Machine-learning estimates, not calculations

rutile SnO2, complex of Mg on the Sn sublattice and substitutional N on the O site at nearest-neighbour separation / surrogate HSE06 / binding energy associated with Mg_Sn(0) + N_O(0) → Mg_Sn–N_O(0) 1.71 eV
cubic Y2O3, nearest-neighbor pair of Sc replacing an Y atom and a Cl_O substitution / ML-predicted HSE06 / binding energy (positive if they attract) (Fermi level at the conduction band's bottom) 0.45 eV
m-ZrO2, complex of Zn replacing a Zr atom and interstitial Cr / surrogate HSE06 / energy gain upon Zn_Zr(-2) + Cr_i(+2) → Zn_Zr–Cr_i(0) 1.87 eV
α-Al2O3, complex of Zr at a site normally held by Al and a single Y atom replacing Al at nearest-neighbour separation / surrogate HSE06 / binding energy for Y_Al(0) + Zr_Al(+1) → Y_Al–Zr_Al(+1) 0.19 eV
Cu2O (space group Pn-3m), complex of substitutional Mg on the Cu sublattice and a Nb_Cu substitution / ML-predicted HSE06 / charge-neutral pair binding energy 0.24 eV
3C-SiC (space group F-43m), nearest-neighbor pair of an O_i interstitial and a Sc_Si substitution / surrogate HSE06 / energy gain upon Sc_Si(0) + O_i(0) → Sc_Si–O_i(0) 1.24 eV
ferroelectric orthorhombic HfO2, interstitial Cu next to interstitial O / surrogate HSE06 / binding energy associated with Cu_i(+2) + O_i(-2) → Cu_i–O_i(0) 1.13 eV
CuAu-type InGaAs2, extra, interstitial H atom paired with a Li interstitial, an ordered alloy / ML-estimated HSE06 / binding energy (positive if they attract) (H_i(+1) + Li_i(+1) → H_i–Li_i(+2)) -0.23 eV
α-quartz SiO2, interstitial N directly beside a single Sr atom replacing Si / ML-predicted HSE06 / fixed-charge binding energy (q = -3) -1.19 eV
β-Ga2O3, 1NN complex of the Si_Ga substitutional defect with Fe occupying one Ga site / ML-HSE06 / complex binding energy with E_F at the conduction band's bottom 0.47 eV
cubic BN, magnesium replacing a boron atom beside substitutional chlorine on the nitrogen sublattice / estimated HSE06 / binding energy (positive if they attract) (Cl_N(0) + Mg_B(-1) → Cl_N–Mg_B(-1)) 1.01 eV
wurtzite AlN (space group P63mc), Si at an Al site paired with a Ni interstitial / surrogate HSE06 / reaction energy gain for Si_Al(+1) + Ni_i(+2) → Si_Al–Ni_i(+3) -1.37 eV
HfZrO4 (space group Pc), nearest-neighbour pair of a single N atom replacing O and substitutional In on the Zr site, an ordered alloy / ML-predicted HSE06 / neutral complex dissociation energy 1.67 eV
zircon-type ZrSiO4, Re on Si's site next to interstitial H / surrogate HSE06 / binding energy for Re_Si(0) + H_i(-1) → Re_Si–H_i(-1) 1.22 eV
orthorhombic Si2N2O, C_Si substitutional defect and one Li atom in an interstitial position side by side / surrogate HSE06 / binding energy (attraction positive) for C_Si(0) + Li_i(+1) → C_Si–Li_i(+1) 0.5 eV
diamond, S_C-Li_i complex / surrogate HSE06 / energy gain upon S_C(+2) + Li_i(+1) → S_C–Li_i(+3) -2.17 eV
rutile TiO2, Mg on Ti's site next to Sn on Ti's site / estimated HSE06 / energy released by the reaction Mg_Ti(-2) + Sn_Ti(0) → Mg_Ti–Sn_Ti(-2) -0.06 eV
quartz-type GeO2, single Mo atom replacing Ge adjacent to Nb at a site normally held by Ge / ML-HSE06 / binding energy evaluated at mid-gap -0.06 eV
cubic Sc2O3 (space group Ia-3), Al_Sc-C_Sc pair / ML-predicted HSE06 / pair binding energy at total charge -3 0.56 eV
ZnTe (space group F-43m), Si_Zn-Fe_i pair / ML-predicted HSE06 / binding energy (Fermi level at the conduction band's bottom) 0.54 eV
wurtzite GaN, O in place of one N atom next to a Ti_Ga substitution / ML-estimated HSE06 / binding energy (Fermi level at the conduction band's bottom) 0.24 eV
tetragonal SrTiO3, Al_Ti-Mg_Ti pair / surrogate HSE06 / binding energy (positive if they attract) (Al_Ti(-1) + Mg_Ti(-2) → Al_Ti–Mg_Ti(-3)) -0.14 eV
sphalerite (ZnS), nearest-neighbor pair of the Zn vacancy and P in place of one Zn atom / surrogate HSE06 / binding energy for E_F pinned at mid-gap 1.11 eV
diamond-cubic Ge (space group Fd-3m), nearest-neighbor pair of an extra, interstitial N atom and Sn in place of one Ge atom / ML-HSE06 / binding energy of the neutral pair 0.2 eV